Within ML-DFT (r2SCAN), Y4AlSbS9 [Aea2] is found to have a hole mass of 4 m_e.
intermetallic VCu6Zn5 [Cmmm] was studied in ML-DFT (r2SCAN), where its plasma frequency equals 3.5 eV.
Within ML-DD-RSH-CAM, Se on the Na site in sodium barium bismuth selenide NaBa2BiSe [P6_3/mmc] (remark: further charges may be stable) is found to have a transition level above valence band (0/-1) of 0.6 eV.
Within ML-DFT (r2SCAN), intermetallic YbPt2V [P6_3/mmc] is found to have a plasma frequency of 2.1 eV.
Within ML-r2SCAN+rVV10 with HSE06 band edges, Cmcm TiSi2(010) on Cm ScAl3N4(010) [wurtzite (11-20)] (remark: this method failed a lab check) is found to have an electron barrier of 1.8 eV.
Within ML-DFT (r2SCAN), a-Si–Sr–O–N (30.7 at.% Si, 11.9 at.% Sr, 25.8 at.% O and 31.6 at.% N) (remark: a learned potential made the glass) is found to have a static dielectric constant of 9.
V2FeAs4Pt [P-3m1] was studied in ML-DFT (PBEsol), where its resistivity at 300 K equals 69 μΩ cm.
The (201) surface of C4H5O4NS [P-1] (from the bulk band edges) was studied in ML-hybrid DFT (HSE06), where its ionization potential equals 7.3 eV.
a NbMnGe contact on O-terminated diamond (001) was studied in ML-DFT (r2SCAN), where its interface energy equals -2.7 J/m².
Pb (100)/monolayer MoSe2 was studied in ML-r2SCAN+rVV10, where its unrelaxed work of separation equals 0.4 J/m².
Within an ML model of a learned potential, a-AsTeSe (atomic ratio As:Te:Se = 15:59:26) is found to have a density of 5.3 g/cm³.
F in hcp Co at 700 K was studied in ML-DFT (r2SCAN), where its free energy of segregation to grain boundaries equals -1.1 eV.